crystal	symmetry	case	method	remark	result
NaSbO3/BaSn0.5Ge0.5O3 on KTaO3(001)	-	-	an ML model of a dielectric-dependent hybrid+SOC	this method failed a lab check	VBO (NaSbO₃ − BaSn₀.₅Ge₀.₅O₃) -0.51 eV
In₂Ti₂O₇	C2/m, no. 12	substitutional Al impurity at the Ti site, under the most favorable growth conditions for the defect	ML-r2SCAN with HSE06 band edges	further charges may be stable	formation energy ΔEf with the Fermi level at the center of the bandgap 0.54 eV
film of Au(110) on Ba₂BiSbO₆(101̄1)	-	-	ML-r2SCAN+rVV10	this method failed a lab check	work of separation 0.91 J m-2
KBiWMoO₈	C2, no. 5	(210) facet	ML-RPBE	-	RPBE-calculated nitrogen adsorption energy ΔE_N* 2.47 eV
amorphous SiO₂/HfO₂ with a mixed-oxide dipole layer (75% Ta, 25% Ce)	-	-	ML-r²SCAN	a learned potential made the glass; this method failed a lab check; the HfO2 is largely crystalline	shift in threshold voltage -0.384 V
ZrGe₂/GaAs(001) interface	-	-	ML-r²SCAN	-	interfacial energy 0.17 J m-2
SrF₂(111) on a Li₂Se(110) substrate	-	-	ML-r2SCAN+rVV10 with HSE06 band edges	-	VBO (SrF₂ − Li₂Se) -4.65 eV
crystalline Ru3Rh on amorphous ZrO2 with 7 O/nm² between them	-	-	ML-r²SCAN	a learned potential made the glass	work of separation with slabs frozen at the interface geometry 1.62 J m-2
amorphous FeNiHfB (atomic ratio Fe:Ni:Hf:B = 61:18:17:4)	-	-	ML-r²SCAN	a learned potential made the glass	density (d) 9.65 g/cm³
bismuth (Bi)	R3̄m, no. 166	dilute Cr dopant	ML-r2SCAN+rVV10	-	ΔH_sol (elemental solute reference) 1.63 eV
amorphous Ca–Ge–Sc–O (18.6 at.% Ca, 16.2 at.% Ge, 5.7 at.% Sc and 59.5 at.% O)	-	-	ML-r²SCAN	a learned potential made the glass	static relative permittivity 11.9
Sc3Nb8Al2C6N2O	Pm	-	ML-r²SCAN	-	G-modulus 145 GPa